| Formula | Symmetry | System | Theory | Remark | Result |
|---|---|---|---|---|---|
| CaNi2V2O8 | R-3 | - | ML-PBEsol+U | - | static dielectric constant 14 |
| NbMoO2Br4 | C2/c | - | ML-r²SCAN+U | - | mean electron effective mass 2.1 m_e |
| monolayer PbI2 on Mg(10-10) | - | - | ML-r²SCAN+rVV10 | - | unrelaxed work of separation 0.2 J/m² |
| Ti3AsS3 | P63/m | (10-10) surface | ML-r2SCAN | - | surface energy 0.8 J/m2 |
| Sr4ScZn4Mo3F28 | P21/c | - | ML-r²SCAN+U | - | bulk modulus 62 GPa |
| Ti4VC4 | I4/m | - | ML-r2SCAN | - | phonon-limited resistivity at 300 K 36 μΩ cm |
| LuSi/CdTe (110) interface | - | - | ML-r2SCAN | - | interface energy 0.1 J/m² |
| monolayer InSe/TaN (100) interface | - | - | ML-r²SCAN+rVV10 | - | unrelaxed work of separation 2.6 J/m² |
| Mn2Se2O9 | Fdd2 | - | ML-r2SCAN | - | hole mass 6 m_e |
| BiScO3 (bismuth scandate) | Pna21 | - | ML-HSE06 | - | electronic permittivity 5.1 |
| Hf2Ir3Al | R-3m | - | ML-r2SCAN | - | plasma frequency 4.3 eV |
| Ti2AlN (0001)/ZnO (0001)A | - | - | ML-r²SCAN+rVV10 | this method failed a lab check | work of separation 4.3 J/m² |